Surrogate-model predictions

With ML-r2SCAN+rVV10, we obtain for CsCl(100) (Pm-3m) deposited on MgAl₂O₄(100) (Fd-3m) an interfacial work of separation of 1.07 J/m^2. Calculations on Pm-3m BaZrO3(100) on P213 FeSi(100) with ML-r2SCAN+rVV10 yield an interfacial work of separation of 2.51 J/m^2. Calculations on P6222 NbGe2(0001) on R-3m Bi2Te2S(0001) with ML-r2SCAN+rVV10 (remark: this method failed a lab check: work of separation) yield an interfacial work of separation of 0.85 J/m^2. Calculations on ZrMo₂(111) (Fd-3m) deposited on HoTl(110) (Pm-3m) with ML-r2SCAN+rVV10 yield an interfacial work of separation of 3.33 J/m^2. With ML-r2SCAN+rVV10, we obtain for Pnnm InS(101) on P63/mmc K3Bi(10-10) an interfacial work of separation of 0.8 J/m^2. Calculations on CuGaS₂(110) (I-42d) deposited on PbSe(100) (Fm-3m) with ML-r2SCAN+rVV10 yield an interfacial work of separation of 0.49 J/m^2. With ML-r2SCAN+rVV10, we obtain for Cu(111) (Fm-3m) deposited on Ag₂O₃(110) (Fdd2) (remark: this method failed a lab check: work of separation) an interfacial work of separation of 3.54 J/m^2. Calculations on Ti₂N(210) (P4₂/mnm) deposited on ScCl₃(0001) (R-3) with ML-r2SCAN+rVV10 (remark: this method failed a lab check: work of separation) yield an interfacial work of separation of 0.78 J/m^2. Calculations on Cmcm NbB(010) on I41/amd YVO4(100) with ML-r2SCAN+rVV10 (remark: this method failed a lab check: work of separation) yield an interfacial work of separation of 1.99 J/m^2. Calculations on NaF(100) (Fm-3m) deposited on Cu₂CdSnTe₄(001) (I-42m) with ML-r2SCAN+rVV10 yield an interfacial work of separation of 0.26 J/m^2. Calculations on PtIn₂(111) (Fm-3m) deposited on ZrC(100) (Fm-3m) with ML-r2SCAN+rVV10 yield an interfacial work of separation of 1.47 J/m^2. Calculations on ZrO₂(111) (Fm-3m) deposited on TlBiS₂(0001) (R-3m) with ML-r2SCAN+rVV10 yield an interfacial work of separation of 0.27 J/m^2. Calculations on NbSb₂(10-1) (C2/m) deposited on ZrNi₃(0001) (P6₃/mmc) with ML-r2SCAN+rVV10 yield an interfacial work of separation of 2.37 J/m^2. Calculations on TiAl(001) (P4/mmm) deposited on Si(110) (Fd-3m) with ML-r2SCAN+rVV10 (remark: this method failed a lab check: work of separation) yield an interfacial work of separation of 4.37 J/m^2. With ML-r2SCAN+rVV10, we obtain for Fd-3m SrPd2(111) on P63/mmc C(0001) an interfacial work of separation of 0.85 J/m^2. With ML-r2SCAN+rVV10, we obtain for HfGe₂(010) (Cmcm) deposited on YSi₂(103) (I4₁/amd) an interfacial work of separation of 2.28 J/m^2. Calculations on AuSn(0001) (P6₃/mmc) deposited on K₂Se(110) (Fm-3m) with ML-r2SCAN+rVV10 (remark: this method failed a lab check: work of separation) yield an interfacial work of separation of 0.82 J/m^2. Calculations on ScGe₂(010) (Cmcm) deposited on Mo₂N(101) (I4₁/amd) with ML-r2SCAN+rVV10 yield an interfacial work of separation of 4.21 J/m^2. Calculations on Pt(111) (Fm-3m) deposited on CdTe(110) (F-43m) with ML-r2SCAN+rVV10 (remark: this method failed a lab check: work of separation) yield an interfacial work of separation of 1.58 J/m^2. With ML-r2SCAN+rVV10, we obtain for Ru(0001) (P6₃/mmc) deposited on ZrO₂(110) (Fm-3m) (remark: this method failed a lab check: work of separation) an interfacial work of separation of 1.66 J/m^2. With ML-r2SCAN+rVV10, we obtain for Ta₃S₂(010) (Aem2) deposited on TaO₂(100) (P4₂/mnm) an interfacial work of separation of 0.49 J/m^2. With ML-r2SCAN+rVV10, we obtain for BN(0001) (P6₃/mmc) deposited on BaHfN₂(001) (P4/nmm) an interfacial work of separation of 0.47 J/m^2. With ML-r2SCAN+rVV10, we obtain for P2/c YTaO4(010) on P6/mmm Li3N(10-10) an interfacial work of separation of 1.33 J/m^2. Calculations on Im-3m Mo(100) on Pm-3m HoTl(111) with ML-r2SCAN+rVV10 yield an interfacial work of separation of 3.23 J/m^2. Calculations on Ta₂AlC(0001) (P6₃/mmc) deposited on CrO₂(101) (P4₂/mnm) with ML-r2SCAN+rVV10 yield an interfacial work of separation of 4.34 J/m^2. With ML-r2SCAN+rVV10, we obtain for Pnma Ir2Si(100) on Fm-3m Co(110) an interfacial work of separation of 4.64 J/m^2. With ML-r2SCAN+rVV10, we obtain for Nb₆C₅(110) (C2/m) deposited on Li₂Se(111) (Fm-3m) (remark: this method failed a lab check: work of separation) an interfacial work of separation of 1.58 J/m^2. Calculations on TiIr₃(100) (Pm-3m) deposited on NiGe(001) (Pnma) with ML-r2SCAN+rVV10 yield an interfacial work of separation of 4.02 J/m^2. With ML-r2SCAN+rVV10, we obtain for R-3m B6As(10-11) on Pnnm CaCl2(010) an interfacial work of separation of 0.79 J/m^2. Calculations on Pt₂B(0001) (P6₃/mmc) deposited on Cs₂TeBr₆(111) (Fm-3m) with ML-r2SCAN+rVV10 (remark: this method failed a lab check: work of separation) yield an interfacial work of separation of 0.6 J/m^2. With ML-r2SCAN+rVV10, we obtain for VRh₃(100) (Pm-3m) deposited on Bi₂Te₂Se(0001) (R-3m) (remark: this method failed a lab check: work of separation) an interfacial work of separation of 1.83 J/m^2. Calculations on SiTe₂(0001) (P-3m1) deposited on CuAlS₂(101) (I-42d) with ML-r2SCAN+rVV10 (remark: this method failed a lab check: work of separation) yield an interfacial work of separation of 0.21 J/m^2.